{"formula": "KCaF3", "sg": "P21/c", "xc": "ML-r2SCAN meta-GGA", "hole mass [m_e]": 22}